crystal & space group & case & theory & result \\
\hline
orthorhombic Ge3Ti3Zr5 & Cmmm & (101) slab & an ML model of the study of adsorption in HSE06 (starting from r²SCAN's structures) & E_ads(F) from HSE06 -3.0 eV \\
hexagonal IrPW & P-62m & (11-21) slab & ML-RPBE & ΔE_ads(CO) at the RPBE level -1.8 eV \\